Wherever a method is named below, the value is a machine-learned estimate of what it would give, not a calculation or measurement. Some random noise has been added.

[ML-estimated DFT-HSE06] The incremental binding energy (separate cluster and interstitial minus the combined complex, all neutral) for Ni at an interstitial site trapped by a vacant site bordered by four N in substitutional positions in diamond-cubic Ge (#227) is 0.4 eV.
Turning to the F-Fe pair (F<sub>O</sub>–Fe<sub>i</sub>) in alpha-quartz silicon dioxide, the ML-estimated DFT-HSE06 binding energy of the complex (> 0 is attractive) for neutral defects amounts to about 0.2 eV.
Based on ML-estimated DFT-HSE06, the neutral-state binding energy for 1L-WS2 containing a vacancy left by a missing W atom and one Ag atom adsorbed on the sheet as nearest neighbours is estimated at about 2.9 eV.
The table lists the ML-estimated DFT-r2SCAN interfacial dopant segregation energy for interstitial Ni at the interface that Si(111) forms with ScNiSi (relaxed from COD 1523283) (remark: an idealized interface) as about -0.90 eV.
The table lists the ML-estimated DFT-HSE06 E_b (neutral pair from neutral constituents, energy released on pairing) for S on O's site next to interstitial Sc in monoclinic HfO2 (P21/c) as 0.60 eV.
Checked the ML-estimated DFT-HSE06 full dissociation energy (cost of separating the cluster into a vacancy and individual dopants, all neutral) for a cluster of one Bi and three In substituted next to a vacancy in diamond-cubic germanium (No. 227) and got 4.80 eV.
Property: relaxed separation energy per unit area; system: Cd(0001) bonded to Ti2N(110) with O at a dose of 8.3e14 cm^-2 in between (remark: not checked against measurements); ML-estimated DFT-r2SCAN value: 0.5 J/m2.
The predicted pair binding energy (isolated defects minus complex) for neutral defects for a scandium–tin defect pair (ScSi–SnGe) in zinc-blende Si₀.₅Ge₀.₅ (modeled as an ordered alloy), using ML-estimated DFT-HSE06, is 0.35 eV.
Our ML-estimated DFT-HSE06 estimate of the complex binding energy (neutral pair from neutral constituents, positive if bound) for the (Wᵢ–Znᵢ) defect complex in zinc-blende SiGe (F4̄3m, ordered alloy phase) is 0.9 eV.
The table lists the ML-estimated DFT-HSE06 binding energy Eb for neutral pair from neutral constituents (energy cost of separating the pair) for a pair made of a tungsten atom occupying an indium lattice site and a selenium atom occupying a phosphorus lattice site in indium monophosphide as -0.1 eV.
When a vacancy of Ti next to Pt on Ti's site in rutile TiO2 (P42/mnm) is treated with ML-estimated DFT-HSE06, the Eb (positive = bound) for neutral defects is 0.4 eV.
The ML-estimated DFT-r2SCAN result for the interfacial segregation energy (energy at the preferred interface site, taking the semiconductor interior as zero) of YH2 (relaxed from COD 9009050) on Si(100) with substitutional Mg at the interface (remark: an idealized interface) is -1.87 eV.
[ML-estimated DFT-HSE06] The binding energy (positive if they attract) (between neutral defects) for a bismuth–niobium defect pair (Bi_Si–Nb_i) in zinc-blende SiGe (alloy with ordered site occupancy) is -0.50 eV.
Applied to the Pb(111)/Ta-terminated Ta2AlC(0001) stack with P at a dose of 8.2e14 cm^-2 between the layers (remark: this method has passed no lab check, and failed one on pairs that react), ML-estimated r²SCAN+rVV10 gives the work of separation after relaxation as 0.9 J/m2.
ML-estimated DFT-HSE06 puts the binding energy (positive if they attract) (between neutral defects) for a substitutional Mg atom adjacent to a substitutional Mg atom (Mg_Ge–Mg_Ge) in Ge at 1.0 eV.
